Approximate values: calculated results with some random noise added.

System: Br migration by the interstitial mechanism in MgO (Fm-3m, rock-salt, charge +1) (remark: The lowest form's or the saddle's largest moves, in the smaller cell and then in HSE06, add up to over 0.8 Å, so HSE06's value is less sure); functional: approximate r²SCAN; migration barrier in all three dimensions: 1.9 eV.
In approximate r²SCAN, the migration energy barrier E_m parallel to the (0 0 1) plane associated with diffusion of Al-site Mg via Al vacancies in aluminium nitride (q=-4) (remark: The guest and the vacancy have formal charges of one sign, so they may repel, and be kept together only by the definition) is about 2.2 eV.
Note that the approximate r²SCAN migration barrier in all three dimensions for diffusion of O-site Cl via O vacancies in tetragonal titanium(IV) oxide (#141, anatase, q=+3) (remark: The r2SCAN search in 96 sites also met a path whose top is at only about 1.5 eV) is about 2.19 eV.
For the migration energy barrier E_m parallel to the (0 0 1) plane of diffusion of Y-site B via Y vacancies in rhombohedral yttrium oxide fluoride (#166, rhombohedral, q=-3) (remark: The lowest form's or the saddle's largest moves, in the smaller cell and then in HSE06, add up to over 0.8 Å, so HSE06's value is less sure), approximate r²SCAN yields 2.72 eV.
Based on approximate r²SCAN, the migration barrier in all three dimensions for diffusion of Pt-site W via Pt vacancies in platinum is estimated at about 2.51 eV.
Entry for interstitial In diffusion in cubic boron nitride (#216, zinc-blende, q=+3) (remark: In r2SCAN a form with the displaced host atom further from the guest, or the host further rearranged, lies up to 0.3 eV below the lowest compact form): approximate r²SCAN migration barrier in all three dimensions = about 4.4 eV.
With the approximate r²SCAN functional, the migration barrier in all three dimensions for interstitial Ni diffusion in cadmium(II) telluride (q=0) (remark: The lowest form's or the saddle's largest moves, in the smaller cell and then in HSE06, add up to over 0.8 Å, so HSE06's value is less sure) works out to 0.33 eV.
The approximate HSE data give the migration barrier in all three dimensions for interstitial Au diffusion in rhombohedral lithium metatantalate (#161, rhombohedral, q=+3) as about 1.17 eV.
